Predictions of a model fitted to DFT (not simulated directly):

ML-r2SCAN run on tetragonal CaCuF₄ (100) in I4/mcm, #140 finished: ionization potential = 7.77 eV
ML-r²SCAN+rVV10 run on Sn(100) in contact with antifluorite-type Na₂O(110) (remark: this method failed a lab check) finished: work of separation = 0.92 J m-2
ML-r²SCAN, quasi-harmonic to first order run on cubic Sr₈AsFe₆RhO₂₄ in Pm-3m, #221 finished: average linear CTE at 300 K (r2SCAN) = 13.7 10⁻⁶/K
ML-r2SCAN run on tetragonal Nd₅CdTe₄ in I4/m, #87 finished: G = 28.3 GPa
ML-HSE06 run on orthorhombic Sb₄S₇ in Cmmm, #65 finished: estimated band gap = 0.36 eV
ML-RPBE run on monoclinic Hf₃Zr₃In₁₀Bi₅P₃ (100) in C2/m, #12 finished: RPBE-calculated oxygen adsorption energy ΔE_O* = -0.15 eV
ML-r2SCAN run on cubic Cr₂CoAgSe₅ in Fd-3m, #227 finished: electron-phonon resistivity at 300 K = 87 μΩ·cm
ML-r2SCAN run on cubic zirconium selenite (Zr(SeO₃)₂) in Pa-3, #205 finished: static relative permittivity = 11.3
ML-r2SCAN run on tetragonal V₄Ni₃B₆Mo₂ in P4/mmm, #123 finished: formation energy from the elements = -0.60 eV per atom
ML-r2SCAN run on trigonal Ba₃Bi₂InO₉ in P-3m1, #164 finished: estimated band gap = 0.00 eV
ML-r²SCAN with HSE06 band edges run on MoP/CdS(000-1) (remark: this method failed a lab check) finished: n-type Schottky barrier height = 0.41 eV
ML-r²SCAN+rVV10 run on monoclinic FeHfZrS₅ in P2₁/m, #11 finished: me* = 1.32 mₑ
ML-r²SCAN+rVV10 run on Sc2SnTe in I41/amd, (100) surface finished: workfunction = 4.11 eV
ML-r²SCAN+rVV10 run on monoclinic C₂H₈MnN₁₀ in P2₁, #4 finished: hole eff. mass = 10.4 mₑ
ML-r²SCAN+rVV10 with HSE06 band edges run on R-3c Ga2O3(0001) on R-3m KYS2(0001), fit 2 finished: valence band lineup (film measured from the substrate) = -2.36 eV
ML-HSE06 run on CaCd4O5 in P-6m2 finished: high-frequency relative permittivity = 4.41
ML-r²SCAN+rVV10 run on rhombohedral Fe₄Pt₁₁Hg₂Bi₁₂Te₂ in R-3m, #166 finished: formation energy from the elements = -0.14 eV per atom
ML-r2SCAN run on monoclinic Na₂SnTe₄ (001) in P2₁/c, #14 finished: surface formation energy = 0.14 J m-2
ML-r2SCAN run on iron in copper at 500 K finished: grain-boundary segregation free energy ΔG_seg = -0.15 eV
ML-r²SCAN+rVV10 run on bilayer Al2Te3 (remark: this method failed a lab check) finished: work of separation = 0.221 J m-2
ML-r²SCAN+rVV10 run on amorphous Sb₃₂Ge₁₈Si₁₆Te₃₄ (remark: a learned potential made the glass) finished: mass density = 5.29 g/cm3
ML-r²SCAN+rVV10 run on tetragonal mercuric bromide (HgBr₂) in I4₁/acd, #142, neutral missing Hg atom, Hg-rich chemical potentials finished: E_f = 2.77 eV
ML-r2SCAN run on monoclinic Hf₃C₂N in C2/m, #12 finished: electron-phonon resistivity at 300 K = 11.3 μΩ·cm
ML-r2SCAN run on triclinic Cu₃IrO₇ in P-1, #2 finished: G = 59 GPa
ML-r2SCAN run on MnTaO4 in P2/c finished: mean linear CTE at 300 K = 5.5 10⁻⁶/K
ML-r²SCAN+rVV10 run on amorphous In₄₉W₂₈Se₂₃ (remark: a learned potential made the glass) finished: formation energy per atom = 0.03 eV per atom
ML-r²SCAN+rVV10 run on Cmcm CrB(111) on P42/mnm TaO2(101), fit 3 (remark: this method failed a lab check) finished: work of separation = 3.06 J m-2
ML-r2SCAN run on Zr₅₂Si₃₃Mg₁₅ glass (remark: a learned potential made the glass; the modulus is about 15% above a fully relaxed glass's) finished: elastic modulus (E) = 114 GPa
ML-HSE06 run on orthorhombic ZnBeTe₂ in Pmn2₁, #31, Rh-for-Zn substitution (remark: further charges may be stable) finished: transition level ε(1-/0) measured from the VBM = 1.05 eV
ML-HSE06 run on trigonal Ca₂Sn₃Hg₄Cl₁₈ in P31m, #157 finished: estimated band gap = 2.85 eV
ML-r2SCAN run on V2Pd4Pt3 in C2/m finished: ħω_p = 2.76 eV
an ML model of a dielectric-dependent hybrid+SOC run on β-AlGaO₃/β-Al₀.₂₅In₀.₂₅Ga₁.₅O₃, strained to β-Al₁.₂₅In₀.₂₅Ga₀.₅O₃ (010) (remark: this method failed a lab check) finished: conduction band lineup (second layer measured from the first layer) = -1.16 eV